Machine-learning estimates, not calculations

According to ML-r²SCAN+rVV10, Pbcn FeAl3Si2(110) on Im-3m Ta(110) has a work of separation of 3.81 J/m².
According to ML-r²SCAN+rVV10, Pm-3m FeCo(110) on Pm-3m NbIr3(110) has a work of separation of 5.12 J/m².
At the ML-r²SCAN+rVV10 level, LaMg2(100)/magnesium germanide (110) (remark: this method failed a lab check: work of separation) shows a work of separation of 1.57 J/m².
At the ML-r²SCAN+rVV10 level, barium stannate (100)/nickel chloride (0001) shows a work of separation of 0.4 J/m².
At the ML-r²SCAN+rVV10 level, Nb5Ge3(101)/copper(111) shows a work of separation of 3.05 J/m².
According to ML-r²SCAN+rVV10, Pnma ZrGe(001) on P42/nmc HfO2(100) (remark: this method failed a lab check: work of separation) has a work of separation of 1.56 J/m².
According to ML-r²SCAN+rVV10, Fm-3m HfB12(100) on P21/m HfS3(001) (remark: this method failed a lab check: work of separation) has a work of separation of 0.82 J/m².
At the ML-r²SCAN+rVV10 level, Im-3m Na(110) on F-43m BeTe(110) (remark: this method failed a lab check: work of separation) shows a work of separation of 0.51 J/m².
According to ML-r²SCAN+rVV10, Ni3Sn4(20-1)/platinum silicide (101) has a work of separation of 2.47 J/m².
At the ML-r²SCAN+rVV10 level, Gd3BiO3(100)/thallium bromide (100) shows a work of separation of 0.43 J/m².
At the ML-r²SCAN+rVV10 level, LaCu2(10-11)/PrPt2(100) shows a work of separation of 2.72 J/m².
At the ML-r²SCAN+rVV10 level, P6/mmm TaB2(10-11) on P-6m2 MoC(10-10) shows a work of separation of 3.82 J/m².
According to ML-r²SCAN+rVV10, gold(111) on lanthanum phosphate (001) (remark: this method failed a lab check: a work of adhesion's change between two substrates) has a work of separation of 0.57 J/m².
According to ML-r²SCAN+rVV10, silver(001) on vanadium disilicide (11−21) (remark: this method has passed no lab check, and failed one on pairs that react) has a work of separation of 2.09 J/m².
According to ML-r²SCAN+rVV10, TiRu(111)/trinickel silicide (111) has a work of separation of 4.28 J/m².
At the ML-r²SCAN+rVV10 level, palladium sulfide (001)/calcium magnesium nitride (0001) shows a work of separation of 1.45 J/m².